Estimated by a model fitted to DFT

Nb(Si) diffusing via V(Si) with charge 0 in 4H-SiC was studied in ML-HSE06, where its migration energy equals 5.54 eV.